Neural-network predictions for materials that may not exist

C6H6FN [Pca21] was studied in ML-HSE06, where its estimated E<sub>gap</sub> equals 4.99 eV.
Within ML-HSE06, Na<sub>10</sub>YbSn<sub>12</sub> intermetallic [#217] is found to have an estimated E<sub>gap</sub> of 0.86 eV.
RhAl12Au3 [R-3] was studied in ML-HSE06, where its estimated E<sub>gap</sub> equals 0.00 eV.
barium metaborate [#97] was studied in ML-HSE06, where its estimated E<sub>gap</sub> equals 6.45 eV.
SrSm<sub>2</sub>CuO<sub>5</sub> (strontium samarium copper oxide) [#6] was studied in ML-HSE06 (remark: 4f levels left out), where its estimated E<sub>gap</sub> equals 3.43 eV.
Within ML-HSE06+D3, Rh(OH)<sub>2</sub>F [#4] is found to have an estimated E<sub>gap</sub> of 3.22 eV.
Within ML-HSE06, SrMnO2Br [Cmcm] is found to have an estimated E<sub>gap</sub> of 4.41 eV.
Ru4Ge3Si [R3] was studied in ML-HSE06, where its estimated E<sub>gap</sub> equals 0.63 eV.